* ScIrH3 (No. 14): ML-r²SCAN electron band mass 0.80 m₀
* Y2Co2AgPd (No. 44): ML-r²SCAN ħω_p 2.60 eV